GaCl2F (P63/m) was studied in ML-DFT-r2SCAN, where its low-frequency dielectric constant equals 4.82. AsISr2 (No. 166) was studied in ML-HSEsol, where its low-frequency dielectric constant equals 11.2. dirubidium monofluorophosphate (No. 62) was studied in ML-DFT-r2SCAN, where its low-frequency dielectric constant equals 6.13. Al3B4LaO12 (No. 155) was studied in ML-DFT-r2SCAN, where its low-frequency dielectric constant equals 11.0. GeHfO8Ti2 (No. 121) was studied in ML-r2SCAN0, where its low-frequency dielectric constant equals 27.9. Ag2LaRbSb2 (No. 4) was studied in ML-r2SCAN+rVV10, where its low-frequency dielectric constant equals 18.6. Within ML-r2SCAN+U+rVV10 and HSE06, MnMoF6·5H2O (No. 5) is found to have a low-frequency dielectric constant of 5.73. Co3MgNb2Sb3 (No. 8) was studied in ML-r2SCAN and r2SCAN+rVV10, where its low-frequency dielectric constant equals 29.6.